Task: estimate the ML-r2SCAN+rVV10 result for the TaN(001) (rock salt structure)–Ce(001) interface (remark: this method failed a lab check).
Answer: W_sep 2.65 J/m²

Task: estimate the ML-r2SCAN+rVV10 result for the MoSi₂(101) (molybdenum disilicide type)–Ru(0001) interface (remark: this method failed a lab check).
Answer: W_sep 4.70 J/m²

Task: estimate the ML-r2SCAN+rVV10 result for Cr(110) on SnO2(101) (rutile structure) (remark: this method failed a lab check).
Answer: W_sep 3.72 J/m²

Task: estimate the ML-r2SCAN+rVV10 result for La(111) on MoB(112) (α-MoB structure) (remark: this method failed a lab check).
Answer: W_sep 3.19 J/m²

Q: What does ML-r2SCAN+rVV10 give for the C-terminated Ti₃AlC(111) (antiperovskite type)–CuAu(101) interface (remark: this method failed a lab check)?
A: The W_sep is 3.18 J/m².

Q: What does ML-r2SCAN+rVV10 give for the YVO₄(100) (zircon type)–Na(110) interface (remark: this method failed a lab check)?
A: The W_sep is 0.76 J/m².

Task: estimate the ML-r2SCAN+rVV10 result for the Nb₂O₅(110) (B-type pentoxide type)–K(110) interface (remark: this method failed a lab check).
Answer: W_sep 1.17 J/m²

Q: What does ML-r2SCAN+rVV10 give for the B-terminated ZrB₂(0001) (aluminium diboride type)–Pt(111) interface (remark: this method failed a lab check)?
A: The W_sep is 4.68 J/m².

Task: estimate the ML-r2SCAN+rVV10 result for Rh(001) on Ga2O3(010) (β-gallia structure) (remark: this method failed a lab check).
Answer: W_sep 2.36 J/m²

Q: What does ML-r2SCAN+rVV10 give for the MoB(110) (α-MoB type)–Bi(0001) interface (remark: this method failed a lab check)?
A: The W_sep is 1.15 J/m².

Task: estimate the ML-r2SCAN+rVV10 result for La(111) on La2SiO5(−101) (X1 oxyorthosilicate structure) (remark: this method failed a lab check).
Answer: W_sep 1.27 J/m²

Q: What does ML-r2SCAN+rVV10 give for the LiYF₄(101) (scheelite type)–Os(0001) interface (remark: this method failed a lab check)?
A: The W_sep is 0.53 J/m².